Formula & Space group & Theory & Imaginary part of the dielectric constant at a wavelength of 633 nm \\
\hline
tetragonal Ta$_{3}$HfIr$_{2}$ & P4/mmm, no. 123 & ML-r²SCAN & 24.4 \\
hexagonal TaPtSb & P6$_{3}$mc, no. 186 & ML-r²SCAN & 17.9 \\
rhombohedral Sc$_{4}$Pt$_{2}$MgAu & R$\bar{3}$m, no. 166 & ML-r²SCAN & 9.3 \\
hexagonal Zr$_{3}$PdPt$_{2}$Al$_{3}$ & P$\bar{6}$2m, no. 189 & ML-r²SCAN & 27.3 \\
Pd3Te2 & R32 & ML-r²SCAN & 17.3 \\
tetragonal Ho$_{5}$Rh$_{2}$Bi & I4/mcm, no. 140 & ML-r²SCAN & 16.1 \\
trigonal La$_{4}$Y$_{8}$Ga$_{3}$Pt$_{2}$Au$_{4}$ & P3m1, no. 156 & ML-r²SCAN & 17.5 \\
orthorhombic Ca$_{3}$GeN & Pnma, no. 62 & ML-r²SCAN+rVV10 & 2.3 \\